SiWMoO8 (space group P3m1) / ML-r2SCAN+rVV10 / CBM effective mass: 1.97 m₀
K3Ag(SeO4)2 (space group P-3m1) / ML-r²SCAN / CBM effective mass: 0.52 m₀
C9H18Fe10 (space group P-1) / ML-r2SCAN+rVV10 / CBM effective mass: 8.2 m₀
Cs2HfSn2S6 (space group Amm2) / ML-r2SCAN+rVV10 / CBM effective mass: 0.68 m₀
Na2FeO3 (space group P-3m1) / ML-r2SCAN+U / CBM effective mass: 2.30 m₀
PrInSn2O7 (space group P63/mmc) / ML-r²SCAN / CBM effective mass: 0.30 m₀
Cs3Rb3InAs3 (space group P21/m) / ML-r2SCAN+rVV10 / CBM effective mass: 0.229 m₀
La3Sc3Si2Te3S9 (space group F-43m) / ML-r²SCAN / CBM effective mass: 1.08 m₀